Estimated by a model fitted to DFT

baddeleyite-type HfO2, defect pair of substitutional Sr on the Hf site and interstitial Be / estimated HSE06 / binding energy (positive if they attract) (Sr_Hf(-2) + Be_i(0) → Sr_Hf–Be_i(-2)): 0.36 eV
rutile TiO2, defect pair of substitutional Zn on the Ti site and a vacancy on the Ti sublattice / ML-predicted HSE06 / binding energy (positive if they attract) (between neutral defects): 0.69 eV